Estimates, from a fitted model

For each compound: ML-estimated bulk modulus [GPa]; ML-estimated nanoindentation hardness [HV]; ML-estimated point of fusion [kelvins]
Br4Re, 13.4 110 582
RbSb5S8, 24.2 80 820
ReI2, 20.5 150 929
Zn0.3Cd0.7Se, 56 110 1448
La1.2Sr2.7Ir0.75Bi0.25O7.35, 112 610 1867
Al0.13Ga0.87As, 75 662 1407
Ni2NF, 156 538 1569
SrNd3O4, 113 711 2401
Y0.4Tb0.6Si (Cmcm), 91 583 2037
LuHfTiNb, 86 250 1667
Cd0.9Ag0.1, 56 90 592
boron monohydride, 9.6 200 312
Er2Sn4CN6, 80 671 1326
Al2Si, 77 440 950
Cu3Y2(TiO4)3, 151 800 1836
Ca3In1.96Er0.04Si3O12, 142 1100 2140
Na3As11, 20.3 190 692
Nb2SiN (P63/mmc), 232 673 2220
CeAlMn5, 84 647 1374
PbZr2S2N2, 98 480 1746
Ba3Ir2O7, 122 658 1730
Pd0.9Sn0.1, 179 220 1601
SrCd3Ti4O12, 186 900 1749
Os2Sb, 221 764 2073